Crystal & Symmetry & Functional & Predicted electronic band gap [eV] \\
\hline
monoclinic Sr$_{3}$B$_{2}$TeSO$_{12}$ & No. 11 & ML-HSE06 & 4.77 \\